Surrogate-model predictions

With surrogate HSE06, we obtain for the Si_i defect in the first coordination shell of interstitial Mn in diamond cubic Si a stabilization energy of the pair in Mn_i(0) + Si_i(-1) → Mn_i–Si_i(-1) of 2.33 eV.
With ML-HSE06, we obtain for Ga on Ge's site next to Zn on Ge's site in diamond-cubic Ge (Fd-3m) a binding energy (positive if they attract) (Ga_Ge(-1) + Zn_Ge(-2) + h⁺ → Ga_Ge–Zn_Ge(-2)) of -0.38 eV.